Machine-learning estimates, not calculations

At the ML-predicted HSE06 level, B on Si's site next to Mg on Si's site in 4H-SiC [P63mc] shows an Eb for neutral defects (positive = bound) of 0.89 eV.

At the ML-estimated HSE06 level, the copper-manganese pair (Cuᵢ–Mnᵢ) in cubic diamond (C) (remark: shallow levels aren't counted) shows a (−/0) thermodynamic transition level above the valence band edge of 5.21 eV.

According to ML-predicted HSE06, the molybdenum-vacancy pair (Mo_{Ga}–V_{O}) in monoclinic Ga₂O₃ (remark: shallow levels aren't counted) has a (+/2+) thermodynamic transition level above the valence band edge of 2.34 eV.

At the ML-estimated r²SCAN level, diffusion of interstitial boron in zinc-blende AlAs (+3 charge state) shows a migration barrier of 0.79 eV.

At the surrogate r²SCAN level, the sulfur–vacancy pair moving on the oxygen sublattice in tetragonal ZrO₂ (+2 charge state) shows a migration barrier of 1.53 eV.

At the ML-estimated HSE06 level, the carbon-molybdenum pair (C_{B}–Mo_{B}) in cubic BAs [F4̄3m] (remark: shallow levels aren't counted) shows a (0/+) thermodynamic transition level below the conduction band edge of 0.71 eV.

At the ML-predicted HSE06 level, the iron-oxygen pair (Fe_{W}–Oᵢ) in 2H-WSe₂ (remark: shallow levels aren't counted) shows a (2−/0) thermodynamic transition level above the valence band edge of 1.14 eV.

At the estimated HSE06 level, the magnesium-tellurium pair (Mg_{Si}–Te_{O}) in quartz (SiO₂) [P3₂21] (remark: shallow levels aren't counted) shows a (0/+) thermodynamic transition level above the valence band edge of 2.74 eV.

According to surrogate r²SCAN, the fluorine–vacancy pair moving on the oxygen sublattice in wurtzite BeO (+3 charge state) has a migration barrier of 1.91 eV.

At the ML-predicted HSE06 level, Cl migration by the vacancy mechanism in ZrSiO4 [I41/amd] (zircon-type, on O's site, paired with a vacancy of O, charge +3) shows a migration barrier of 2.76 eV.

At the estimated HSE06 level, the indium-potassium pair (In_{Si}–Kᵢ) in diamond cubic Si shows an Eb for EF at the CBM (positive = bound) of 0.61 eV.

At the ML-r²SCAN level, diffusion of interstitial antimony in anatase TiO₂ (-1 charge state) shows a migration barrier of 1.06 eV.

At the ML-predicted HSE06 level, the calcium-calcium pair (Ca_{Hf}–Ca_{Hf}) in monoclinic HfO₂ [P2₁/c] (remark: shallow levels aren't counted) shows a (2−/−) thermodynamic transition level above the valence band edge of 1.1 eV.

At the ML-predicted HSE06 level, the indium-oxygen pair (In_{Si}–O_{N}) in β-Si₃N₄ (remark: shallow levels aren't counted) shows a (2−/0) thermodynamic transition level above the valence band edge of 4.57 eV.

According to ML-HSE06, the magnesium-manganese pair (Mg_{Ge}–Mnᵢ) in α-quartz GeO₂ [P3₁21] (remark: shallow levels aren't counted) has a (−/0) thermodynamic transition level above the valence band edge of 3.97 eV.

At the estimated HSE06 level, the molybdenum-phosphorus pair (Mo_{Ga}–P_{Ga}) in wurtzite GaN [P6₃mc] (remark: shallow levels aren't counted) shows a (2+/3+) thermodynamic transition level below the conduction band edge of 1.67 eV.

At the ML-HSE06 level, the potassium-tin pair (K_{In}–Sn_{In}) in zinc-blende InP shows an Eb for neutral defects (positive = bound) of 1.44 eV.

According to surrogate HSE06, Sr on Al's site next to interstitial Al in alpha-Al2O3 [R-3c] (remark: shallow levels aren't counted) has a (2−/0) thermodynamic transition level above the valence band edge of 7.95 eV.

At the surrogate r²SCAN level, diffusion of interstitial bromine in zinc-blende ZnSe (+3 charge state) shows a migration barrier of 1.27 eV.

According to estimated HSE06, the arsenic-nitrogen pair (As_{N}–Nᵢ) in wurtzite AlN (remark: shallow levels aren't counted) has a (−/0) thermodynamic transition level below the conduction band edge of 2.6 eV.

At the surrogate HSE06 level, the carbon-zirconium pair (C_{Cd}–Zr_{Cd}) in zinc-blende CdTe shows an Eb for EF at the VBM (positive = bound) of -0.77 eV.

At the surrogate HSE06 level, the gallium-sulfur pair (Ga_{La}–S_{O}) in hexagonal La₂O₃ shows an Eb for neutral defects (positive = bound) of 1.24 eV.

At the ML-predicted HSE06 level, the manganese-sulfur pair (Mn_{Sc}–S_{O}) in bixbyite Sc₂O₃ shows an Eb for Mn_{Sc}′′ + S_{O}× ⇌ (Mn_{Sc}–S_{O})′′ (positive = bound) of 0.86 eV.

At the estimated HSE06 level, the indium-nitrogen pair (In_{Cu}–Nᵢ) in cuprite (Cu₂O) shows an Eb for neutral defects (positive = bound) of 0.97 eV.